Surrogate-model predictions for materials that may not exist

formula; space group; case; method; remark; E_f(q = +1, E_F = E_VBM) [eV]
Bi2Te2Se; No. 166; fluorine-for-selenium substitution (FSe), in the growth that favours it most; ML-r²SCAN+rVV10 with HSE06 band edges; further charges may be stable; 0.44
melilite-type ZnBa2Ge2O7; -; aluminum-for-zinc substitution (AlZn), in the growth that favours it most; ML-r²SCAN with HSE06 band edges; further charges may be stable; -3.41
AlLiK2As2; No. 64; tellurium-for-arsenic substitution (TeAs), in the growth that favours it most; ML-r²SCAN+rVV10 with HSE06 band edges; further charges may be stable; -0.30
hafnium(IV) sulfide (HfS2); No. 164; dysprosium-for-hafnium substitution (DyHf), in the growth that favours it most; ML-r²SCAN+rVV10 with HSE06 band edges; further charges may be stable; 2.20
TaMg2N3; No. 12; sulfur-for-nitrogen substitution (SN), in the growth that favours it most; ML-r²SCAN with HSE06 band edges; further charges may be stable; 0.65
RhPTe; No. 198; tellurium vacancy defect (VTe), in the growth that favours it most; ML-r²SCAN with HSE06 band edges; further charges may be stable; 2.72
chalcopyrite-ordered GaInAs2; -; iron-for-gallium substitution (FeGa), in the growth that favours it most; ML-r²SCAN+rVV10 with HSE06 band edges; further charges may be stable; 1.30
Bi2SrO4; No. 12; tellurium-for-bismuth substitution (TeBi), in the growth that favours it most; ML-r²SCAN+rVV10 with HSE06 band edges; further charges may be stable; -1.19
Bi2S3; Pnma; F on S's site, in the growth that favours it most; ML-r²SCAN+rVV10 with HSE06 band edges; further charges may be stable; -1.05
CuSr2O2Br; No. 166; nitrogen-for-oxygen substitution (NO), in the growth that favours it most; ML-r²SCAN with HSE06 band edges; further charges may be stable; 2.74
Ga2SbAs; No. 122; silicon-for-gallium substitution (SiGa), in the growth that favours it most; ML-r²SCAN+rVV10 with HSE06 band edges; further charges may be stable; 0.19
carborundum (SiC); No. 186; bismuth-for-silicon substitution (BiSi), in the growth that favours it most; ML-r²SCAN with HSE06 band edges; further charges may be stable; 2.70